A fitted model's guesses for materials that may not exist

Cs4IBr3 (space group No. 65) by ML-r2SCAN+rVV10 shifted to the HSE06 gap -> c-axis refractive index at 589 nm 1.7
La12Mg5In2Ga5 (space group P21/m) by ML-r2SCAN -> Im ε_inter at ħω = 1.25 eV 37
lithium actinium oxide LiAcO2 (space group No. 14) by ML-r2SCAN -> electron polaron binding energy Ep 156 meV
strontium manganese titanium oxide Sr2MnTiO5 (space group No. 46), neutral V_Sr defect, Sr-rich limit by ML-r2SCAN+U -> ΔM_tot 0.0 Bohr magnetons
cesium vanadium oxide CsV3O8 (space group No. 11) by ML-r2SCAN -> spacing of the two lowest CBs 0.0 eV
MnB4S8 (space group No. 194) by ML-r2SCAN -> energy of the lowest non-ferromagnetic order relative to the ferromagnetic state -4 meV per magnetic atom
V6CuNi2O18 (space group Pmn21) by ML-r2SCAN shifted to the HSE06 gap -> α_dir(589 nm) 0 per μm
intermetallic Ta2Cu3Rh10 (space group No. 164) by ML-r2SCAN -> universal elastic anisotropy index 0.4
Y2ZnO4 (space group C2/m), at 300 K by ML-r2SCAN -> heat-capacity-weighted anharmonic linewidth (% of frequency) 5.8
SnZnO2F2 (space group No. 51) by ML-HSE06 -> estimated E_gap with SO coupling 3.3 eV
Ge3H3AgN2O3Se (space group P21/c) by ML-r2SCAN+rVV10 shifted to the HSE06 gap -> Δn(λ → ∞) 0.07
intermetallic TmHf2Zn22Co13 (space group No. 12) by ML-r2SCAN -> reflectance at 550 nm 56 %
BaSrTi2O6(100) [I4mm] [perovskite (110)]/AlO2H(100) [Pnma] by ML-r2SCAN+rVV10 with HSE06 band edges -> CBM of the film relative to the substrate -4.0 eV
intermetallic Ti3Ga3Rh6Au2 (space group No. 1) by ML-BEEF-vdW -> density of states at the Fermi energy 0.46 per eV per atom
lutetium tantalum oxide LuTaO4 (space group No. 88) by ML-r2SCAN+U shifted to the HSE06 gap -> direct-transition absorption onset at α = 1 × 10⁴ cm⁻¹ 6.2 eV
dysprosium americium bismuth sulfide DyAmBi6S12 (space group No. 148) by ML-r2SCAN+rVV10 -> bulk modulus of elasticity 51 GPa
Sn3Li8SrBa3GeS16 (space group No. 12) by ML-r2SCAN -> IR intensity summed over all modes 9206 km/mol
intermetallic Sr5In25Pd6Pt4 (space group No. 217) by ML-r2SCAN -> Im ε_inter at ħω = 2 eV 23
C26H30Cl2F2Gd4O2Pd (space group No. 2) by ML-r2SCAN+rVV10 shifted to the HSE06 gap -> Δn(λ → ∞) 0.11
strontium yttrium scandium telluride Sr2YScTe4 (space group No. 189) by ML-r2SCAN -> reflectance at 650 nm 14 %
La6Sb2Bi3Se (space group No. 12) by ML-r2SCAN+rVV10 -> Im ε_inter at ħω = 3 eV 11
intermetallic La4Al18Ir3Pd3 (space group No. 15) by ML-r2SCAN -> elastic modulus c44 74 GPa
K(110) on polar orthorhombic hafnia-type ZrO2(210) by ML-r2SCAN+rVV10 (remark: this method failed a lab check) -> contact angle 0 degrees
intermetallic Dy3Tl5 (space group No. 38) by ML-r2SCAN -> bulk modulus of elasticity 58 GPa